# Predictions of a model fitted to DFT for materials that may not exist

[ML-r2SCAN with HSE06 band edges] Zn2SnO4 (Cmmm), Au on Sn's site, in the growth that favours it most (remark: further charges may be stable): formation energy with Fermi level in mid gap = 2.86 eV
[ML-r2SCAN+rVV10] Rb2LiScCl6 (R-3m): mean electron mass = 5.2 m_e
[ML-r2SCAN+rVV10 with HSE06 band edges] Bi(0001) on MgF2(100) (rutile structure): electron barrier = 2.29 eV
[ML-r2SCAN meta-GGA] S in the Pt matrix (T = 500 K): free energy of segregation to grain boundaries = -1.25 eV
[ML-r2SCAN meta-GGA] LiSc2SiSbO8 (R3), Li and Sc on each other's sites, charge: 0: energy to exchange two nearby atoms = 0.87 eV
[ML-r2SCAN meta-GGA] RbGaP (C2/m): shear modulus = 19.2 GPa
[ML-HSE06 hybrid DFT] La3SiH3N6 (P21): electronic permittivity = 5.29
[ML-r2SCAN with HSE06's shift] amorphous Al0.65Sn0.19B0.16O1.59 (remark: a learned potential made the glass; this method failed a lab check): estimated Tauc gap = 4.12 eV
[ML-r2SCAN meta-GGA] Rh/AlN(000-1) contact: interface energy = 2.28 J/m²
[ML-r2SCAN on a learned potential's paths] Nb5Se2S2 (P42/n), sulfur vacancy migration, path: the easiest: migration barrier = 2.29 eV
[ML-r2SCAN+rVV10] Pm-3m KMgF3(110) on Im-3m Mo(111) (remark: this method failed a lab check): work of separation = 0.99 J/m²
[ML-r2SCAN meta-GGA] HfIr2 (321) surface (I41/amd): surface energy = 2.74 J/m2
[ML-r2SCAN meta-GGA] LiCa2SnPd5 (311) surface (Cmce): surface energy = 1.04 J/m2
[ML-r2SCAN with hybrid band edges] GaN with an a-Sc0.9Ta0.1O1.6 overlayer (remark: a learned potential made the glass; this method failed a lab check): electron barrier = 1.69 eV
[ML-r2SCAN meta-GGA] Zr6SeS3 (P21/c): energy of formation = -1.38 eV/atom
[ML-r2SCAN+rVV10] Sr2Rh3AgSb4 (P-4m2): bulk modulus = 96 GPa